crystal, symmetry, case, theory, remark, result
Y3HfFe3PtO16, Cm, (100) surface, an ML model of the study of adsorption in HSE06+D4 (starting from r2SCAN's structures), -, ΔE_H* (HSE06+D4) -2.39 eV
Mg3ZrNb3PbAu8, "Imm2, orthorhombic", -, ML-DFT (r2SCAN), -, formation energy -0.38 eV atom⁻¹
bilayer Ti2PSe2, -, -, ML-r2SCAN+rVV10, this method failed a lab check, separation work 0.374 J/m²
Sn(100) on VSi2(11−21) (C40 structure), -, -, ML-r2SCAN+rVV10, this method failed a lab check, work of interfacial separation per unit area 1.61 J/m²
Re2Ru3Os3Ir4, "Amm2, orthorhombic", -, ML-DFT (r2SCAN), -, bulk modulus K 367 GPa
Ti3B4(001)/BaSnO3(100) junction, -, -, ML-r2SCAN+rVV10, this method failed a lab check, interface separation energy 3.49 J/m²
CdMg2Te3, "Cc, monoclinic", (22-1) surface, ML-r2SCAN+rVV10, -, γ_surf 0.45 J/m²
MgSiAs2 (magnesium silicon arsenide), "I-42d, tetragonal", -, ML-GW (G0W0 from r2SCAN), -, predicted Eg 2.11 eV
Hg5Te4O, "R3m, rhombohedral", -, ML-r2SCAN+rVV10, -, G 10.6 GPa
NdCu6Ni3Sn3S13, "P23, cubic", -, ML-DFT (r2SCAN), -, bulk modulus K 75 GPa
NdCe2Sb3Te, "Cc, monoclinic", (100) surface, ML-r2SCAN+rVV10, -, γ_surf 0.85 J/m²
β-Ga2O3(100) contacted by ScIr2, -, -, ML-DFT (r2SCAN), -, interface energy per unit area -1.34 J/m²
MgInHgGe2P9, "P21, monoclinic", -, "ML-r2SCAN, quasi-harmonic to first order", -, r2SCAN-calculated average linear thermal expansivity at T = 300 K 7.3 10⁻⁶/K
AgTcO4 (silver pertechnetate), "I41/a, tetragonal", -, ML-DFT (r2SCAN), -, "κL (avg., isotopically pure, 300 K, r2SCAN-BTE) 0.92 W/m-K"
Cr4AuGaC2, "P-6m2, hexagonal", -, ML-DFT (r2SCAN), -, electron-phonon resistivity at 300 K 49 μΩ·cm
La2CrC2S2, "I4/mmm, tetragonal", -, ML-DFT (r2SCAN), -, G 61 GPa
La7ScO12, "C2/c, monoclinic", "oxygen vacancy (V_O) diffusion, ion charge: -2, path: the easiest", ML-HSE06 on a learned potential's paths, -, migration energy barrier 0.72 eV
Fm-3m ErAs(100) on Pbam PbZrO3(001), -, -, ML-r2SCAN+rVV10 with HSE06 band edges, this method failed a lab check; 4f levels left out, electron injection barrier 0.39 eV
La2CoPWN2, "R3m, rhombohedral", -, ML-DFT (r2SCAN), -, formation energy -1.12 eV atom⁻¹
Cr2MoW2O12, "C2/c, monoclinic", -, ML-DFT (r2SCAN), -, bulk modulus K 48.9 GPa
WO2 (tungsten(IV) oxide), "P63/mmc, hexagonal", "(0001) surface, from the bulk band edges", ML-r2SCAN+rVV10, -, VBM depth below vacuum 5.77 eV
Ba3ZnMg, "Cmcm, orthorhombic", -, ML-r2SCAN+rVV10, -, formation energy -0.07 eV atom⁻¹
V(110) on top of WO3(001), -, -, ML-r2SCAN+rVV10 with HSE06 band edges, -, electron injection barrier -0.01 eV
amorphous Si64La19Al17 oxynitride with 59% N, -, -, ML-r2SCAN with HSE06's shift, a learned potential made the glass; this method failed a lab check, predicted E_Tauc 4.52 eV